Neural-network predictions for real and hypothetical materials (not simulated directly).

When RbCuPu₂S₄ (Cmcm) is calculated with ML-DFT-r2SCAN, the resistivity times mean free path is 294 ×10⁻¹⁶ Ω m².

We ran ML-r²SCAN+U on Sr₂AlMoO₆ (I4/mmm) and found that its predicted gap slope with log volume is 1.57 eV.

When PtEr₃N₂ (P6₃/mmc) is calculated with ML-DFT-r2SCAN, the cohesive energy with spin-orbit coupling is 6.24 eV/atom.

We ran ML-r²SCAN+rVV10 on the h-YInO₃(10-10)/cubic Si(111) interface, fit 2 and found that its shortest distance across is 1.66 Å.

When NiHf₂NbN₅ (Cm) is calculated with ML-DFT-HSE06, the magnetisation is 0.001 T.

We ran ML-DFT-r2SCAN on Hf₃Rh₂P₂ (Pbcm) and found that its resistivity times mean free path is 33.6 ×10⁻¹⁶ Ω m².

We ran ML-r²SCAN+rVV10 on SnGa₂Te₄ (I422) and found that its predicted band gap with spin-orbit coupling is 0.45 eV.

We ran ML-DFT-r2SCAN on BiPd₄Ni (C2/m) and found that its unscreened plasma energy of free electrons is 3.92 eV.

When Ba₅IrSe₆ (C2/m) is calculated with ML-r²SCAN+rVV10 shifted to the HSE06 gap, the direct absorption at 589 nm is 2.0 per μm.

When LiBiHgF6 (P-31c) is calculated with ML-DFT-r2SCAN, the Debye temperature of the mean phonon frequency is 409 K.

When Ca₃Fe₂Ti₃O₁₂ (Ia-3d) is calculated with ML-r²SCAN+U shifted to the HSE06 gap, the refractive index at long wavelengths is 2.01.

When Ba₂NiSbO₆ (P2₁/c) is calculated with ML-DFT-r2SCAN, the elastic constant (C66) is 62.4 GPa.

When BaSr2Ag9 (Pmma) is calculated with ML-DFT-r2SCAN, the reflectance (650 nm) is 73.5 %.

When Sr₃BiAs (I-4m2) (at 300 K) is calculated with ML-r²SCAN+rVV10, the lattice thermal diffusivity is 0.76 mm²/s.

We ran ML-DFT-r2SCAN on Cs2MgS3 (P-1) and found that its ionic permittivity is 3.33.

We ran ML-r²SCAN shifted to the HSE06 gap + spin-orbit coupling on C₁₂H₂₈I₁₂Pt₆N₄Si (R-3) and found that its refractive index at 589 nm (across c) is 2.67.

We ran ML-DFT-r2SCAN on MgAu₆ (Fm-3m) and found that its states at Fermi level is 0.278 per eV per atom.

When Cs2LaYSe4 (Pnn2) is calculated with ML-r²SCAN+rVV10, the cohesive energy with spin-orbit coupling is 4.58 eV/atom.

We ran ML-DFT-r2SCAN on Mn₂Fe₇Si₃ (P-3m1) and found that its highest plasma frequency is 3.08 eV.

We ran ML-DFT-r2SCAN on a neutral Ag vacancy in Ag2Cu2O3 (I41/amd) (Ag-rich) and found that its change of net moment is 0.94 μB.

When Mn2AlSn3O8 (Pccn) is calculated with ML-r²SCAN+U, the distance to the next valence band of its spin is 0.005 eV.

We ran ML-r²SCAN+rVV10 on double perovskite NaLa₂TaO₆ and found that its cohesive energy is 6.88 eV/atom.

We ran ML-DFT-r2SCAN on BaTiSi₃S₃O₆ (P-6c2) and found that its highest polar longitudinal frequency is 1035 cm-1.

When Gd2Be2GeO7 (P-421m) is calculated with ML-DFT-r2SCAN, the largest shear d is 2.91 pC/N.